Estimates, from a fitted model

Table. ML-estimated Debye temperature Θ_D [kelvin].
Li0.88Nb3O0.8N3.2 = 460
Pd2Te2C = 170
Al2(CoSi)3 = 590
Cu11Si19 = 450
ErSi4W = 450
Zr0.9Pd0.1Os2 (space group P63/mmc) = 330
HfTa2Sn4 = 240
Be0.96Co0.04Br2 = 170
Cd2Te2Pd7 = 190
ZrAs1.4Se0.49S0.01 = 360
Hg3Bi2Br9 = 110
GdSi13 = 500
Ir2CO = 310
Nb3Si0.0184Sn0.9016 = 230
LaAl20P2 = 430
CeCo2Mn10 = 360
LaV11Te16Se = 240
ErZn6Sn6 = 260
CeAs0.75P0.25 = 260
LiDyTe2 = 200
LuTlGa2 = 180
Rb4Ga7Ge2 = 210
Na8HfAs4 = 260
LaMgAsO = 360
Mn0.3Nb0.7 = 360
Tm12Sn2.8Pb2.2 = 210
TiPd2Ge = 230
CoSi3Y = 490
CaNi3O = 350
Pb0.4Ge0.6S0.8Te0.2 = 190
VNiSn (space group Ima2, no. 46) = 340
Ir8S3 = 300